{"compound": "a-Si₀.₇Al₀.₃S₁.₈₅/GaN stack", "method": "ML-r2SCAN with hybrid band edges", "remark": "a learned potential made the glass; this method failed a lab check", "electron barrier [eV]": 2.39}
{"compound": "a-Hf₀.₈Al₀.₂O₁.₁₆N₀.₅/GaN stack", "method": "ML-r2SCAN with hybrid band edges", "remark": "a learned potential made the glass; this method failed a lab check", "electron barrier [eV]": 1.23}
{"compound": "a-Ga₀.₈Si₀.₂O₀.₆₄N₀.₆₄/GaN stack", "method": "ML-r2SCAN with hybrid band edges", "remark": "a learned potential made the glass; this method failed a lab check", "electron barrier [eV]": 0.57}
{"compound": "amorphous Ni0.6Nb0.4O1.16N0.29 on GaN", "method": "ML-r2SCAN with hybrid band edges", "remark": "a learned potential made the glass; this method failed a lab check", "electron barrier [eV]": 0.62}
{"compound": "a-Hf₂Y₂O₇/single-layer MoS₂ stack", "method": "ML-r2SCAN with hybrid band edges", "remark": "a learned potential made the glass; this method failed a lab check", "electron barrier [eV]": 3.11}
{"compound": "a-AlO₀.₆N₀.₆/InP stack", "method": "ML-r2SCAN with hybrid band edges", "remark": "a learned potential made the glass; this method failed a lab check", "electron barrier [eV]": 2.14}
{"compound": "a-Si₀.₆Pr₀.₄O₁.₈/4H-SiC stack", "method": "ML-r2SCAN with hybrid band edges", "remark": "a learned potential made the glass; this method failed a lab check; 4f levels left out", "electron barrier [eV]": 1.91}
{"compound": "a-Ga₀.₈Ge₀.₂O₁.₆/4H-SiC stack", "method": "ML-r2SCAN with hybrid band edges", "remark": "a learned potential made the glass; this method failed a lab check", "electron barrier [eV]": -0.82}
{"compound": "amorphous P0.6Sn0.4O2.3 on 4H-SiC", "method": "ML-r2SCAN with hybrid band edges", "remark": "a learned potential made the glass; this method failed a lab check", "electron barrier [eV]": 1.02}
{"compound": "amorphous Ga0.7Ho0.3O1.5 on GaN", "method": "ML-r2SCAN with hybrid band edges", "remark": "a learned potential made the glass; this method failed a lab check; 4f levels left out", "electron barrier [eV]": 0.72}
{"compound": "amorphous Al0.8Sm0.2O2.06N0.23 on GaN", "method": "ML-r2SCAN with hybrid band edges", "remark": "a learned potential made the glass; this method failed a lab check; 4f levels left out", "electron barrier [eV]": 2.38}
{"compound": "a-Nb₀.₉Zr₀.₁O₂.₄₅/single-layer MoTe₂ stack", "method": "ML-r2SCAN with hybrid band edges", "remark": "a learned potential made the glass; this method failed a lab check", "electron barrier [eV]": -0.20}
{"compound": "a-Hf₀.₈Mg₀.₂O₁.₁N₀.₄₇/single-layer MoS₂ stack", "method": "ML-r2SCAN with hybrid band edges", "remark": "a learned potential made the glass; this method failed a lab check", "electron barrier [eV]": 2.21}
{"compound": "a-Zr₀.₆Hf₀.₄O₁.₂₂N₀.₅₂/single-layer MoS₂ stack", "method": "ML-r2SCAN with hybrid band edges", "remark": "a learned potential made the glass; this method failed a lab check", "electron barrier [eV]": 1.56}
{"compound": "a-Hf₀.₈B₀.₂O₁.₉/single-layer MoTe₂ stack", "method": "ML-r2SCAN with hybrid band edges", "remark": "a learned potential made the glass; this method failed a lab check", "electron barrier [eV]": 1.77}
{"compound": "a-Ca₀.₆Hf₀.₄Se₁.₄/Si stack", "method": "ML-r2SCAN with hybrid band edges", "remark": "a learned potential made the glass; this method failed a lab check", "electron barrier [eV]": 1.10}
{"compound": "a-B₀.₉Nd₀.₁O₂.₀₆N₀.₂₃/GaN stack", "method": "ML-r2SCAN with hybrid band edges", "remark": "a learned potential made the glass; this method failed a lab check; 4f levels left out", "electron barrier [eV]": 3.52}
{"compound": "amorphous Al0.9Be0.1O1.45 on 4H-SiC", "method": "ML-r2SCAN with hybrid band edges", "remark": "a learned potential made the glass; this method failed a lab check", "electron barrier [eV]": 1.02}
{"compound": "amorphous Al1O1.29N0.14 on SiGe3", "method": "ML-r2SCAN with hybrid band edges", "remark": "a learned potential made the glass; this method failed a lab check", "electron barrier [eV]": 2.20}
{"compound": "amorphous Ge0.9Mg0.1O1.38N0.35 on SiGe", "method": "ML-r2SCAN with hybrid band edges", "remark": "a learned potential made the glass; this method failed a lab check", "electron barrier [eV]": 0.59}
{"compound": "amorphous Hf0.8Sm0.2O1.9 on 4H-SiC", "method": "ML-r2SCAN with hybrid band edges", "remark": "a learned potential made the glass; this method failed a lab check; 4f levels left out", "electron barrier [eV]": 0.71}
{"compound": "a-Ta₀.₇Lu₀.₃O₂.₂/GaN stack", "method": "ML-r2SCAN with hybrid band edges", "remark": "a learned potential made the glass; this method failed a lab check", "electron barrier [eV]": 1.50}
{"compound": "a-Dy₀.₇Zr₀.₃O₁.₂N₀.₃/GaN stack", "method": "ML-r2SCAN with hybrid band edges", "remark": "a learned potential made the glass; this method failed a lab check; 4f levels left out", "electron barrier [eV]": 1.17}
{"compound": "a-Er₀.₆Al₀.₄O₁.₅/Si stack", "method": "ML-r2SCAN with hybrid band edges", "remark": "a learned potential made the glass; this method failed a lab check; 4f levels left out", "electron barrier [eV]": 1.74}